Estimates, from a fitted model

Columns: ML-estimated volume per atom V₀ [Å³]; ML-estimated heat of formation [eV atom⁻¹]
zinc magnesium telluride Zn₀.₈₃Mg₀.₁₇Te 29.0 -0.67
Ca₆Nb₂In₄Cl₄O₁₅ 14.95 -2.71
PbZr₀.₁₄Ti₀.₅₆Pd₀.₂₈₂Ni₀.₀₁₈O₃ 13.19 -2.06
gadolinium bismuth antimonide GdBi₀.₆Sb₁.₄ 28.2 -0.85
KLiO [C2/m] 14.99 -1.64
barium lithium copper oxide Ba₂Li₀.₇Cu₀.₃O₄ 15.71 -2.25
cesium holmium lithium telluride CsHo₂Li₃Te₅ [Cmcm] 31.0 -1.39
MoC₆H₇NCl₄ 13.85 -0.24